A fitted model's guesses for real and hypothetical materials:

| Crystal | Symmetry | System | Functional | Remark | Result |
|---|---|---|---|---|---|
| NiAl(110) on TaSi2(11−21) (C40 structure) | - | - | ML-r²SCAN+rVV10 | this method failed a lab check | work of separation (WoS) 3.18 J/m2 |
| orthorhombic calcium aluminum rhodium oxide (CaAlRhO4) | Pnma, #62 | - | ML-HSE | - | predicted electronic band gap 3.43 eV |
| amorphous As46Sb27Se27 | - | - | ML-r²SCAN+rVV10 | a learned potential made the glass | volumetric mass density 5.20 g cm⁻³ |
| cubic RuSi26C27 | F-43m, #216 | - | ML-r²SCAN | - | hole effective mass 1.17 m_e |
| Al2SiO5 (101)–Hf (0001) interface | - | - | ML-r²SCAN+rVV10 with HSE06 band edges | - | electron injection barrier 2.21 eV |
| amorphous Ge34Se43Sn23 | - | - | ML-r²SCAN+rVV10 | a learned potential made the glass | formation energy per atom (E_form) -0.15 eV per atom |
| Cs4BrO5 | I4 | - | ML-r²SCAN+rVV10 | - | average electron effective mass 7.5 m_e |
| tetragonal titanium vanadium boride (Ti5VB2) | I4/mcm, #140 | neutral vacant B site, B-rich chemical potentials | ML-r²SCAN | - | formation energy 2.91 eV |
| orthorhombic CaCoSn4 intermetallic | Pmma, #51 | - | ML-r²SCAN | - | predicted electronic band gap 0.00 eV |
| AgBr (100) on a LaYO3 (001) substrate | - | - | ML-r²SCAN+rVV10 with HSE06 band edges | - | valence band discontinuity ΔEv (positive if higher in AgBr) 0.44 eV |
| amorphous As16Ge4Sb39Se41 | - | - | ML-HSE | a learned potential made the glass | predicted bandgap without tail states 1.63 eV |
| orthorhombic cesium thallium indium arsenide (Cs2TlInAs2) | Ibam, #72 | N substituting for As, in the growth environment that most promotes this defect | ML-r²SCAN+rVV10 with HSE06 band edges | further charges may be stable | formation energy with the Fermi level at midgap 2.23 eV |